Properties predicted by machine learning for materials that may not exist (not first-principles results):

Ag2 Co2 Sc1 (No. 123) by ML-r²SCAN => plasmonic quality −ε1/ε2 at 633 nm 0.16
Co1 Nb1 Ni4 (No. 216) by ML-r²SCAN => plasmonic quality −ε1/ε2 at 633 nm 0.30
Bi1 Hg1 La2 Mg1 Zn1 (No. 164) by ML-r²SCAN => plasmonic quality −ε1/ε2 at 633 nm 0.08
As7 Ir15 Pd20 Ru3 (No. 6) by ML-r²SCAN => plasmonic quality −ε1/ε2 at 633 nm 0.40
Cu3 Pd5 Pt12 Y2 (No. 1) by ML-r²SCAN => plasmonic quality −ε1/ε2 at 633 nm 0.47
Al1 In7 Sr2 (No. 115) by ML-r²SCAN => plasmonic quality −ε1/ε2 at 633 nm 0.05
Ca2 Rh2 Si1 (No. 15) by ML-r²SCAN => plasmonic quality −ε1/ε2 at 633 nm 0.05
As4 Nb1 Ni1 (No. 216) by ML-r²SCAN => plasmonic quality −ε1/ε2 at 633 nm 0.03
La2Ag5H12 (R-3m) by ML-r²SCAN => plasmonic quality −ε1/ε2 at 633 nm 0.06
Fe3 Mg2 Mn3 Ni4 (No. 139) by ML-r²SCAN => plasmonic quality −ε1/ε2 at 633 nm 0.20
Au4 Mg2 Sr2 V9 Zn3 (No. 119) by ML-r²SCAN => plasmonic quality −ε1/ε2 at 633 nm 0.04
Al3 Be7 Co6 (No. 123) by ML-r²SCAN => plasmonic quality −ε1/ε2 at 633 nm 0.08
LaPd2Ir10 (Fmmm) by ML-r²SCAN => plasmonic quality −ε1/ε2 at 633 nm 0.42
Al1 Au2 Fe4 Ni4 (No. 1) by ML-r²SCAN => plasmonic quality −ε1/ε2 at 633 nm 0.26
Ga9 Nb9 Ni3 Pt2 Si12 (No. 119) by ML-r²SCAN => plasmonic quality −ε1/ε2 at 633 nm 0.00
Cu2 Rh1 Sc8 (No. 12) by ML-r²SCAN => plasmonic quality −ε1/ε2 at 633 nm 0.10
Co2 Fe1 Si2 (No. 12) by ML-r2SCAN+rVV10 => plasmonic quality −ε1/ε2 at 633 nm 0.01
Ag1 Au1 Sc1 (No. 107) by ML-r²SCAN => plasmonic quality −ε1/ε2 at 633 nm 0.02
Al2 Ga1 Hf1 Ni2 Pt5 Rh5 (No. 123) by ML-r²SCAN => plasmonic quality −ε1/ε2 at 633 nm 0.06
Mg3 Nb2 Pt2 (No. 12) by ML-r²SCAN => plasmonic quality −ε1/ε2 at 633 nm 0.13
Au2 Cu2 Hf2 Sc1 Y1 (No. 216) by ML-r²SCAN => plasmonic quality −ε1/ε2 at 633 nm 0.37
Hf2Ga9Si2Se5 (P63/mcm) by ML-r2SCAN+rVV10 => plasmonic quality −ε1/ε2 at 633 nm 0.03
ZrAl3Sb3Te9Rh12 (P1) by ML-r²SCAN => plasmonic quality −ε1/ε2 at 633 nm 0.00
MgPt2AuAl (I-4m2) by ML-r²SCAN => plasmonic quality −ε1/ε2 at 633 nm 0.41
Ca2 Ir4 Sb1 Si3 (No. 115) by ML-r²SCAN => plasmonic quality −ε1/ε2 at 633 nm 0.30
Al2 Ru1 Sc1 (No. 63) by ML-r²SCAN => plasmonic quality −ε1/ε2 at 633 nm 0.15
Ga2 Pd5 Y1 (No. 71) by ML-r²SCAN => plasmonic quality −ε1/ε2 at 633 nm 0.14
Ag2 La8 Rh3 (No. 65) by ML-r²SCAN => plasmonic quality −ε1/ε2 at 633 nm 0.33
Ga3 Pt4 Zn4 (No. 71) by ML-r²SCAN => plasmonic quality −ε1/ε2 at 633 nm 0.56
Al1 Au2 Nb3 (No. 65) by ML-r²SCAN => plasmonic quality −ε1/ε2 at 633 nm 0.14
Ca4 In3 Pt1 (No. 25) by ML-r²SCAN => plasmonic quality −ε1/ε2 at 633 nm 0.53
La2PtMg3Ga4 (Cmcm) by ML-r²SCAN => plasmonic quality −ε1/ε2 at 633 nm 0.23